Estimates, from a fitted model

compound | ML-estimated mean atomic volume [Å³]
ErFe4H3O12: 9.26
TmTaO4: 12.04
KNaZnSi₄O₁₀: 13.73
Sr₃La₂Ga₄O₁₂: 13.06
YbSnO: 19.83
LiGaPO₄F: 10.27
Ag₂CNSBrO₄: 16.46
VGe₁₈I₂₁Cl₃: 34.3